Estimates, from a fitted model

Columns: ML-estimated a-axis lattice constant [angstroms]; ML-estimated Young modulus [GPa]; ML-estimated melting point [K]
rhombohedral iridium cobalt palladium silicide (IrCo2PdSi4) (R-3m) is 4.911 250 1500
hexagonal palladium ruthenium sulfide (PdRu3S6) (P6322) is 7.38 130 1400
cubic Nb0.15Ti0.84Cr1.608Pt0.402 intermetallic (Fd-3m) is 8.34 240 1900
cubic vanadium platinum oxide (VPtO) (P213) is 4.468 190 1800
tetragonal calcium osmium palladium oxide (Ca2OsPdO6) (I4/mmm) is 6.78 160 1600
tetragonal Ca0.4Ba0.6YScZnO4.95 (P4mm) is 5.085 170 2000
Pr9Sb5S5 (P4/n) is 7.31 90 2000
tetragonal NdAuGa2.7Mg0.3 intermetallic (I4/mmm) is 5.187 110 1300
tetragonal dysprosium nickel germanide (DyNi9Ge4) (I4/mcm) is 7.41 160 1500
NiCuInNbO6 (R3) is 5.209 170 1700
Ca0.88Hf0.12Cu1.06Sn (F-43m) is 7.71 90 1300
cubic CaCu3Pt4O11.52S0.48 (Im-3) is 8.23 150 1400
tetragonal BrLuO4Rh2 (P4/mmm) is 4.052 110 1700
Er2HgS4 (Fd-3m) is 10.92 65 1700
tetragonal Ge2STc2 (I4/mmm) is 5.002 200 1600
hexagonal C4MgRu6Si (P63/mmc) is 4.612 260 1800
tetragonal Ge4Te (I4/m) is 6.66 67 750
cubic Ba2Rb2S12W3 (P213) is 9.93 27 1100
rhombohedral zinc antimonide (ZnSb4) (R-3m) is 5.919 64 680
DyCd2Ni9 (P63/mmc) is 5.518 170 1500
KBTe2 (R-3c) is 11.24 18 790
cubic cobalt lead fluoride (CoPb3F8) (Fm-3m) is 6.64 63 1100
tetragonal K0.72Cu0.08Fe1.6SeS (I4/m) is 7.07 35 1100
tetragonal Cu3As0.83Bi0.17S4 (I-42m) is 5.523 76 920
tetragonal EuAl2Pt5 intermetallic (I4/mmm) is 4.395 180 1800
KZn2AlBr2O3 (R32) is 4.982 42 1200
hexagonal scandium aluminum nitride (Sc2AlN) (P63/mmc) is 3.357 210 2000
cubic yttrium cobalt sulfide (Y2CoS4) (I-43d) is 10.43 90 1700
rhombohedral Al6Gd2PdSi4 (R-3m) is 4.145 110 1400
NdNi2Pb (Fm-3m) is 6.211 77 1400
hexagonal cesium mercury antimonide (CsHgSb) (P63/mmc) is 4.947 32 760
hexagonal BCo6Sn4 (P63/mmc) is 5.934 190 1400